Task: estimate the ML-r2SCAN+rVV10 result for monolayer HfS2 on Ag(110).
Answer: unrelaxed work of separation 0.82 J/m²

Task: estimate the ML-r2SCAN result for RaSiTeO6 in Imm2 (remark: without LO-TO splitting).
Answer: highest zone-center phonon frequency 856 cm⁻¹

Task: estimate the ML-r2SCANh result for ThLiRbO3 in Cmcm.
Answer: static dielectric constant 13.2

Task: estimate the ML-r2SCAN+rVV10 result for ML ZrS2 supported on VN (100).
Answer: unrelaxed work of separation 0.86 J/m²

Task: estimate the ML-DD-r2SCANH with spin-orbit coupling result for ScCdCuO3 in R3m.
Answer: estimated band gap 2.74 eV

Task: estimate the ML-RPBE result for the (101) surface of Sc5Hf2N7 in P-1.
Answer: adsorption energy of S by RPBE -0.97 eV

Q: What does ML-r2SCAN give for Pd in Mo at 450 K?
A: The free energy of segregation to grain boundaries is -1.20 eV.

Q: What does ML-r2SCAN, quasi-harmonic to first order give for PdMgNi2 in C2/m?
A: The mean linear thermal expansion at 300 K by r2SCAN is 13.6 10⁻⁶/K.

Q: What does ML-r2SCAN+rVV10 give for BL SrMoTeO6 (remark: this method failed a lab check)?
A: The work of separation is 0.473 J/m².

Task: estimate the ML-r2SCAN with HSE06 band edges result for Mg on Al's site in CaAl2Si2O8 in P-1 (remark: further charges may be stable).
Answer: transition level above valence band (0/-1) 2.07 eV

Task: estimate the ML-HSE06 result for Ag3ZrTh2Fr3O9 in P6_3mc.
Answer: estimated band gap 3.51 eV

Task: estimate the ML-r2SCAN+rVV10 result for Hg2GeSiAs4(101) in I-4.
Answer: surface energy 0.65 J/m²